Estimates only: a machine-learned model predicted what each named method would give, and no value below is a calculation or measurement. Some random noise has been added.

The surrogate HSE06 data give the pair binding energy for neutral pair from neutral constituents (energy cost of separating the pair) for the fluorine interstitial paired with sulfur substituting for oxygen in InGaZnO4 (P2/m, no. 10, ordered mixed crystal) as about -0.1 eV.
The surrogate r²SCAN value of the relaxed film-substrate work of separation for nickel monoaluminide (110) on tungsten monoboride (110) with 8.9e14 atoms/cm² of manganese where the two meet (remark: not checked against measurements) is 3.4 J m-2.
The surrogate HSE06 number for the interstitial trapping energy of diamond cubic Si (Fd-3m, No. 227) containing the zinc interstitial attached to the dopant-decorated vacancy InV (remark: all defects neutral) is 3.6 eV.
This section concerns lanthanum phosphate (010) covered first with aluminum at 7.0 atoms per nm² and then with rhodium (111) (remark: this method failed a lab check: a work of adhesion's change between two substrates), whose relaxed separation work (lower of the values for leaving the impurity on the film or on the substrate) in surrogate r2SCAN+rVV10 is 1.0 J m-2.
Surrogate r2SCAN+rVV10 relaxed film-substrate work of separation for cadmium (0001) on B-terminated hafnium diboride (0001) with hydrogen at a coverage of 1/3 ML trapped beneath the film (remark: this method has passed no lab check, and failed one on pairs that react): 1.5 J m-2.
The binding energy (energy released on pairing) for neutral pair from neutral constituents that surrogate HSE06 assigns to the scandium-niobium pair (ScAl–NbAl) in theta-aluminum oxide is about 0.74 eV.
The entry for the thallium (0001)/V-terminated vanadium diboride (0001) boundary decorated with 4.3 atoms of boron per square nanometre (remark: not checked against measurements) records the surrogate r²SCAN impurity-modified work of separation as about 1.74 J m-2.
What does surrogate r²SCAN give for the relaxed separation energy per unit area of aluminum (001) in contact with B-terminated aluminum diboride (0001) across an interface containing oxygen at an areal density of 3.2 nm^-2 (remark: not checked against measurements)? about 2.12 J m-2.
Entry for a layer of chromium (110) on a substrate of N-terminated Ti3AlN (001) with boron at a coverage of 0.25 ML sandwiched between them (remark: not checked against measurements): surrogate r²SCAN relaxed work of separation (cost per unit area of detaching the film, with the impurity on the more favourable face) = 4.5 J m-2.
The entry for the F_i defect held at a cluster of four Be substituted next to a vacancy in diamond cubic silicon (#227) (remark: all defects neutral) records the surrogate HSE06 interstitial-to-cluster binding energy as 3.4 eV.
For the best-site segregation energy (interface minus semiconductor interior) of zirconium at an interstitial site located at the silicon (111)/indium boundary (remark: an idealized interface), surrogate r²SCAN yields -2.3 eV.
According to surrogate r²SCAN, the segregation energy per dopant atom for one hafnium atom in an interstitial position placed at the niobium (bcc)-on-silicon (110) interface (remark: an idealized interface) equals about -2.7 eV.
Using surrogate r2SCAN+rVV10, we find that the relaxed work of separation for a layer of platinum (001) on a substrate of indium tantalate (010) with carbon at a coverage of 0.92 ML sandwiched between them (remark: this method failed a lab check: a work of adhesion's change between two substrates) is 1.2 J m-2.
